# Values estimated by a neural network for possibly hypothetical materials (not simulated directly)

[ML-r2SCAN+rVV10] Al(110)/1L-MoTe2 contact: unrelaxed work of separation = 0.6 J/m²
[ML-r2SCAN+rVV10] HfSiS/1L-PtSe2 contact: unrelaxed work of separation = 0.3 J/m²